The following values are all machine-learning estimates of the named functional's results, rather than calculations or measurements. Some random noise has been added.

Property: binding energy; system: the nearest-neighbour pair of B at an interstitial site and Pd substituting for La in LaAlO3 (remark: all defects neutral); estimated HSE06 value: 4.8 eV.
The estimated HSE06 prediction for the pair stabilization energy (energy saved by combining two neutral defects into a neutral complex) of a pair of adjacent defects in θ-Al2O3 comprising Ti substituting for Al and a single W atom replacing Al is 0.39 eV.
In this work, the pairwise binding energy for Zn at an interstitial site immediately neighbouring a single C interstitial in GaAs (F-43m) (remark: all defects neutral) at the estimated HSE06 level is about 2.08 eV.
With estimated HSE06, the defect-pair binding energy for SiC (F-43m) in which a vacancy left by a missing C atom has captured an interstitial Li atom (remark: all defects neutral) is 1.6 eV.
We report the estimated HSE06 binding energy for O substituting for C adjacent to an extra O atom between lattice sites in 3C-SiC (remark: all defects neutral) as 3.6 eV.
The pair binding energy obtained with estimated HSE06 for bulk 2H-WS2 containing substitutional Se on the S site and Zn at an interstitial site as nearest neighbours (remark: all defects neutral) is 0.4 eV.
Question: For a complex of a single Re atom replacing Ga and the Mn_i defect at nearest-neighbour separation in In0.5Ga0.5As, with In and Ga in alternate (001) planes (the real alloy is mostly random), what is the binding energy (cost of moving the two defects far apart, all species neutral) in estimated HSE06? Answer: 1.6 eV.
Estimated HSE06 puts the pairwise binding energy for the 1NN complex of the Si vacancy with Sn at a site normally held by Si in β-Si3N4 (remark: all defects neutral) at about 1.64 eV.
The estimated HSE06 result for the pair binding strength (energy by which the neutral pair lies below its separate neutral constituents) of the 1NN complex of the Sc_Ge substitutional defect with interstitial H in rutile GeO2 is about 3.1 eV.
For the nearest-neighbour pair of the In-on-Sc substitution and a single Mg atom replacing Sc in Sc2O3 (Ia-3), estimated HSE06 gives the neutral-pair binding energy as 0.45 eV.
For β-Ga2O3 with substitutional F on the O site sitting right next to a single Ag interstitial (remark: all defects neutral), the pair binding energy at the estimated HSE06 level of theory is about 0.3 eV.
With exchange and correlation described by estimated HSE06, the pair binding energy for a pair of adjacent defects in rutile TiO2 comprising Pd occupying one Ti site and an interstitial C atom (remark: all defects neutral) is 2.2 eV.
In the case of a pair of adjacent defects in wurtzite AlN comprising Zn on the Al sublattice and the Ti interstitial, the complex binding energy (sum of the two neutral formation energies minus that of the neutral pair) from estimated HSE06 is 5.50 eV.
Entry for the first-neighbour pair formed by vanadium at an interstitial site and substitutional Cr on the Ga site in wurtzite GaN (remark: all defects neutral): estimated HSE06 binding energy = about 2.7 eV.
We report the estimated HSE06 complex binding energy (sum of the two neutral formation energies minus that of the neutral pair) for a pair of adjacent defects in ZrSiO4 comprising one Mn atom in an interstitial position and Cl on the O sublattice as about -0.2 eV.
Using estimated HSE06, we find that the association energy (energy released on pairing, with all species neutral) for a single vanadium interstitial with substitutional Cl on the O site as its nearest neighbour in zircon, ZrSiO4 is -0.5 eV.
For substitutional Pt on the Si site and one Ta atom in an interstitial position side by side in Si2N2O (Cmc21), the binding energy (separated minus paired, all defects neutral) at the estimated HSE06 level of theory is 9.1 eV.
